Pd<sub>2</sub>Mn<sub>2</sub>H (P4/mmm) | ML-r2SCAN+rVV10 | B<sub>0</sub>: 139 GPa
NaSr<sub>2</sub>LaSe<sub>4</sub> (P2/m) | ML-r2SCAN+rVV10 | CBM effective mass: 0.50 m₀